Estimates for ideal, clean interfaces

C2/m NbSb2(10-1) on F-43m BN(100) was studied in ML-estimated r2SCAN+rVV10 (remark: this method failed a lab check: work of separation), where its work of separation equals 0.9 J/m^2.
Within ML-estimated r2SCAN+rVV10, a PtCoO₂ (0001) (R3̄m)/CuAlO₂ (112̄0) (P6₃/mmc) junction (remark: this method failed a lab check: work of separation) is found to have a work of separation of 2.7 J/m^2.